# Properties predicted by machine learning for materials that may not exist (not simulated directly)

orthorhombic Rb<sub>3</sub>BAs<sub>2</sub> (space group #71) by ML-r2SCAN+rVV10 → ΔH<sub>f</sub> -0.48 eV/atom
trigonal CaZrSiF<sub>2</sub> (space group #156) by ML-r2SCANh → ΔH<sub>f</sub> -2.47 eV/atom